These calculated values have been blurred a little, so none is exact.

Our approximate hybrid DFT (HSE06) estimate of the metastable transition level below conduction band (+2/+1) for a Zn antisite on the Ga site neighboring a N substitutional on O (Zn_Ga–N_O) in InGaZnO4 (P2/m, no. 10, an ordered alloy) (remark: the host may rearrange around N_O–Zn_Ga(+2)) is about 1.05 eV.
The approximate hybrid DFT (HSE06) prediction for the metastable transition level below conduction band (-1/-2) of Ti on Hf's site next to interstitial O in HfO2 (Pca21) is about 4.45 eV.
Applied to a vacancy on the Ge sublattice neighboring a Si substitutional on Ge (V_Ge–Si_Ge) in rutile GeO2 (P42/mnm, no. 136) (remark: Si_Ge–v_Ge can rearrange into a lower defect), approximate hybrid DFT (HSE06) gives the metastable transition level below conduction band (-1/-2) as about 2.38 eV.
If you need the metastable transition level below conduction band (-3/-4) for Mg on Hf's site next to Sr on Hf's site in HfO2 (Pca21), approximate hybrid DFT (HSE06) gives 4.6 eV.
We consider an oxygen divacancy (V_O–V_O) in HfZrO4 (Pc, no. 7, an ordered alloy), for which the approximate hybrid DFT (HSE06) metastable transition level below conduction band (-2/-3) is about -0.1 eV.
If approximate hybrid DFT (HSE06) is used for interstitial F neighboring a Sc substitutional on Ga (F_i–Sc_Ga) in GaN (remark: Sc_Ga–F_i can rearrange into a lower defect), the resulting metastable transition level below conduction band (0/-1) is about 2.6 eV.
Note on a La substitutional on Hf neighboring a F substitutional on O (La_Hf–F_O) in hafnon (HfSiO4) (remark: the host may rearrange around F_O–La_Hf(-2)): metastable transition level below conduction band (-1/-2) with approximate hybrid DFT (HSE06) is 2.2 eV.
For a system consisting of a F substitutional on O neighboring a F substitutional on O (F_O–F_O) in α-Al2O3 (R-3c, no. 167), the approximate hybrid DFT (HSE06) metastable transition level below conduction band (0/-1) is 0.5 eV.
System: Mg on Zr's site next to Sr on Zr's site in monoclinic ZrO2 (P21/c) (remark: the host may rearrange around Mg_Zr–Sr_Zr(0)); functional: approximate hybrid DFT (HSE06); metastable transition level below conduction band (0/-1): 4.0 eV.
